Machine-learning estimates, not calculations

We ran surrogate HSE06 on the B_Ge substitutional defect directly beside Ni at a site normally held by Ge in germanium and found that its binding energy with the Fermi level at the valence band's top is -0.01 eV.

We ran estimated HSE06 on C on the O site paired with a Cu_i interstitial in α-Al2O3 and found that its binding energy of the +7 complex is -2.71 eV.

When Cd at a Hf site paired with a Si interstitial in hafnon, HfSiO4 is calculated with surrogate HSE06, the binding energy of the 0 complex is 2.94 eV.

When C on In's site next to a vacancy of In in bixbyite In2O3 is calculated with estimated HSE06, the fixed-charge binding energy (q = +2) is 1.26 eV.